Machine-learning estimates, not calculations

4H-SiC, single As atom replacing C with F substituting for C as its nearest neighbour | surrogate HSE06 | energy released by the reaction As_C(+1) + F_C(0) → As_C–F_C(+1): 1.16 eV
zinc-blende GaAs, tellurium on the arsenic site next to interstitial nitrogen | ML-estimated HSE06 | binding energy (positive if they attract) (Te_As(+1) + N_i(0) → Te_As–N_i(+1)): 0.05 eV
theta-Al2O3, Be occupying one Al site immediately neighbouring the Be-on-Al substitution | estimated HSE06 | fixed-charge binding energy (q = +2): 0.26 eV
elemental silicon (Si), chromium interstitial complexed with a vanadium interstitial | estimated HSE06 | E_b (Cr_i^{×} + vanadium_i^{×} → (Cr_i–vanadium_i)^{×}, > 0 is attractive): 1.11 eV